ML estimates (not simulated directly)

When Ag3Sb on AlSb(001) is calculated with ML-r²SCAN, the areal energy density of the interface is 0.5 J/m^2.
We ran ML-r²SCAN on Sc3Ti9Ge4B12 (P6/mmm) and found that its formation energy from the elements is -0.9 eV per atom.
We ran ML-r²SCAN with hybrid band edges on amorphous Al0.7Ga0.3O1.5 in contact with Si3Ge (remark: a learned potential made the glass; this method failed a lab check) and found that its CBO (Al0.7Ga0.3O1.5 relative to Si3Ge) is 0.9 eV.
When MoLu6O12 (R-3, rhombohedral) is calculated with ML-HSE06, the predicted electronic band gap is 3.3 eV.
We ran ML-r²SCAN on a (100)-oriented AlSc5Zr6N7 surface (P-42_1m, tetragonal) and found that its electron work function is 2.9 eV.
When amorphous Si39Zn30In25W6 oxide is calculated with ML-r²SCAN+rVV10 (remark: a learned potential made the glass), the formation energy per atom is -2.3 eV per atom.
When F migration by the vacancy mechanism in Fr2NaGa3F12 (R-3m) (charge: -1, path: the easiest) is calculated with ML-r²SCAN on a learned potential's paths, the migration energy is 0.3 eV.
When a dilute Ir solute in Co (P63/mmc) is calculated with ML-r²SCAN, the heat of solution ΔH_sol from the pure element is 0.1 eV.
We ran ML-r²SCAN on SrCs2F4 (I4/mmm, tetragonal) and found that its mh* is 5 m0.
We ran ML-r²SCAN on crystalline V3Zr/amorphous HfO2, interfacial oxygen 7 nm⁻² (remark: a learned potential made the glass; this method failed a lab check) and found that its effective work function (EWF) is 3.6 eV.
When amorphous silicon boron magnesium oxynitride (Si0.64B0.22Mg0.14O0.554N0.797) is calculated with ML-r²SCAN with HSE06's shift (remark: a learned potential made the glass; this method failed a lab check), the predicted Tauc gap is 4.9 eV.
We ran ML-r²SCAN on Ga9Ta2Sc (P6/mmm, hexagonal) and found that its unscreened plasma frequency is 4.3 eV.
When a (13-1)-oriented Co3Cd2Cr6CaO15 surface (P2_1, monoclinic) (from the bulk band edges) is calculated with ML-r²SCAN, the IP is 4.7 eV.
When Pb2TcF8 (C2/m) is calculated with ML-r²SCAN (remark: without LO-TO splitting), the maximum zone-center phonon frequency (no LO-TO splitting) is 591 cm-1.
When PtNb8Ta7C16 (C2/m, monoclinic) is calculated with ML-r²SCAN, the shear modulus G is 196 GPa.
When a (111)-oriented Ba3Sb4O surface (P2_1/c, monoclinic) (from the bulk band edges) is calculated with ML-r²SCAN+rVV10, the IP is 3.7 eV.